Surrogate-model predictions

With ML-estimated r²SCAN+rVV10, we obtain for P4/mbm V3B2(110) on Fm-3m SrF2(110) (remark: this method failed a lab check: work of separation) a work of separation of 1.2 J/m².

With ML-estimated r²SCAN+rVV10, we obtain for cubic YPd3(110) on a tetragonal Zr3Te(110) substrate a work of separation of 4.5 J/m².

With ML-estimated r²SCAN+rVV10, we obtain for Fm-3m NiSi2(111) on P63/mmc AuSn(0001) a work of separation of 2.2 J/m².

Calculations on a Ru(0001) coating on CeO2(110) with ML-estimated r²SCAN+rVV10 (remark: this method failed a lab check: a work of adhesion's change between two substrates) yield a work of separation of 1.9 J/m².